Pd4TcAl3 (R-3m) by ML-r2SCAN => states at Fermi level 0.45 per eV per atom
triclinic C<sub>12</sub>H<sub>16</sub>F<sub>2</sub>N<sub>4</sub>O<sub>5</sub> (P-1) by ML-r²SCAN+rVV10 => estimated least direct gap 3.3 eV